crystal & space group & method & remark & result \\
\hline
Cd$_5$Ca$_2$Li$_2$SiSe$_8$S$_2$ & P2$_1$/m, monoclinic & ML-DFT-r2SCAN & - & static ε$_r$ 13 \\
crystalline Ta$_3$AlC$_4$/amorphous SiO$_2$ stack & - & ML-DFT-r2SCAN & a learned potential made the glass & unrelaxed work of adhesion 1.0 J m⁻² \\
In$_4$Zn$_6$Se$_9$S$_3$ & R3, rhombohedral & ML-DFT-HSE06 & - & predicted bandgap 2.0 eV \\
GaHf$_2$Si & P2$_1$/m, monoclinic & ML-DFT-r2SCAN & - & ΔH$_f$ -0.8 eV/atom \\